# Learned estimates of DFT results for materials that may not exist

* β-AlIn0.25Ga0.75O3/β-Al1.5Ga0.5O3 on β-Al1.25In0.5Ga0.25O3(−201): an ML model of a dielectric-dependent hybrid + spin-orbit coupling (remark: this method failed a lab check) electron barrier from the first layer into the second 0.52 eV
* interface of β-AlxIn1−xGaO3 (x = 0.5) with β-(AlxIn1−x)2O3 (x = 0.75) on β-ScGaO3(−201): an ML model of a dielectric-dependent hybrid + spin-orbit coupling (remark: this method failed a lab check) electron barrier from the first layer into the second 0.92 eV